Learned estimates of DFT results for real and hypothetical materials (not calculations)

ML-r2SCAN+rVV10 run on orthorhombic Ga2Ag3Ge4As3Se14 in Fmmm, No. 69 finished: bulk modulus = 38.5 GPa
ML-r2SCAN+D4 run on monoclinic Li2AcAsS4 in P2_1, No. 4 finished: bulk modulus = 37.3 GPa
ML-r2SCAN run on triclinic FeCo2O3 in P-1, No. 2 finished: bulk modulus = 180 GPa
ML-r2SCAN+U run on triclinic MnGaGeMo3O13 in P-1, No. 2 finished: bulk modulus = 138 GPa
ML-LDA run on rhombohedral Hf15Ti7N15 in R32, No. 155 finished: bulk modulus = 244 GPa
ML-r2SCAN+rVV10 run on monoclinic Sn2(SO4)(TeO3)(OH)2 in P2_1/m, No. 11 finished: bulk modulus = 37.8 GPa
ML-r2SCAN+rVV10 run on AgIn2AlAs2Te2 in P-4m2 finished: bulk modulus = 54 GPa
ML-r2SCAN+rVV10 run on cubic LiSb4Sc4Th4 in F-43m, No. 216 finished: bulk modulus = 73 GPa
ML-r2SCAN run on tetragonal Sc3RhAu2 in P4/mmm, No. 123 finished: bulk modulus = 125 GPa
ML-r2SCAN+rVV10 run on rhombohedral MgAlAsSe in R3m, No. 160 finished: bulk modulus = 62 GPa
ML-r2SCAN run on trigonal Cs3PaU2O9 in P-3m1, No. 164 finished: bulk modulus = 125 GPa
ML-r2SCAN+rVV10 run on tetragonal SnOTe in I4/m, No. 87 finished: bulk modulus = 26.5 GPa
ML-r2SCAN run on monoclinic Mn4AgSn2Rh2 in Cm, No. 8 finished: bulk modulus = 113 GPa
ML-r2SCAN+rVV10 run on trigonal BaSc7In8Si16 in P3, No. 143 finished: bulk modulus = 77 GPa
ML-r2SCAN+rVV10 run on trigonal Re4Sn4Br3Cl21 in P-31c, No. 163 finished: bulk modulus = 13.8 GPa
ML-r2SCAN run on Hf9Sc3In2Ge12 in Pmm2 finished: bulk modulus = 117 GPa